Machine-learned estimates follow: all values approximate what the named method would give, and none is a calculation or measurement. Some random noise has been added.

For the Br$_\text{O}$–Mn$_\text{i}$ pair in rhombohedral AlLaO$_3$ (R$\bar{3}$c), the estimated DFT-HSE06 binding energy (positive if they attract) (between neutral defects) is 0.54 eV.
Estimated interfacial segregation energy (energy at the preferred interface site, taking the semiconductor interior as zero) for the Cl_i defect at the buried interface of Pb-covered SiGe(100) (remark: an idealized interface) (estimated DFT-r2SCAN): -3.9 eV.
For a Ba–O defect pair (Ba_B–O_N) in c-BN, the estimated DFT-HSE06 Eb (> 0 is attractive) for neutral pair from neutral constituents is 5.36 eV.
In the estimated DFT-HSE06 description of the Nb interstitial next to a F atom occupying a Ge lattice site (Nb_i–F_Ge) in zinc blende Si0.5Ge0.5 (atomically ordered alloy), the E_bind (neutral pair from neutral constituents, positive = bound) is 2.30 eV.
In estimated DFT-HSE06, the pair binding strength (energy by which the neutral pair lies below its separate neutral constituents) associated with one Ti atom in place of a host Mo atom as a nearest neighbour of the B adatom in 1L-MoSe2 is 1.4 eV.
Based on estimated r2SCAN+rVV10, the film-substrate work of separation (including relaxation, with the impurity remaining on the surface where it is more stable) for the Ru(0001)/baddeleyite-structured ZrO2(-111) interface with Cl at 0.57 monolayer coverage (remark: this method failed a lab check: a work of adhesion's change between two substrates) is estimated at about 0.47 J/m².
Applied to interstitial F at the junction of V3Pd and Si(111) (remark: an idealized interface), estimated DFT-r2SCAN gives the solute segregation energy (energy with the dopant at its preferred interface site less that with it in the semiconductor) as -2.0 eV.
